README: all listed values are machine-learned estimates of what the stated method would give and should not be cited as calculations or measurements. Some random noise has been added.

As for the N-Au pair (N$_\text{O}$–Au$_\text{i}$) in cubic yttrium(III) oxide, the E$_b$ for neutral pair from neutral constituents (positive = bound) with estimated HSE06 comes out at 1.8 eV.
With exchange and correlation described by estimated HSE06, the full dissociation energy (cost of separating the cluster into a vacancy and individual dopants, all neutral) for a vacancy whose nearest neighbours include one Sn and one S in diamond cubic silicon (Fd-3m) is 3.7 eV.
According to estimated r2SCAN, the work of separation (relaxed separated slabs minus the joined interface, per unit area, with the impurity on its preferred side) for the Ag(111)/SiO2(101) (α-cristobalite type) interface with H at a coverage of 1/2 ML (remark: not checked against measurements) equals 0.0 J/m².
With estimated HSE06, the pair binding energy for neutral defects (> 0 is attractive) for a vanadium interstitial adjacent to substitutional vanadium in α-germanium is 2.4 eV.
Within the estimated HSE06 approximation, the binding energy (positive if they attract) (between neutral defects) for an indium–vacancy defect pair (In<sub>La</sub>–Va<sub>La</sub>) in hexagonal La<sub>2</sub>O<sub>3</sub> takes the value 0.24 eV.
The estimated HSE06 result for the defect-pair binding energy of 1L MoTe2 containing an extra O atom on the monolayer and Ti on the Te sublattice as nearest neighbours (remark: all defects neutral) is 2.9 eV.
For interstitial O next to interstitial Ta in zinc-blende SiGe (F-43m, an ordered alloy), the estimated HSE06 binding energy (positive means attraction) for neutral defects is 0.47 eV.
Evaluating the interstitial trapping energy for the vacancy-dopant cluster Si3V in α-Ge with the B interstitial attached (remark: all defects neutral) with estimated HSE06 gives about 5.72 eV.
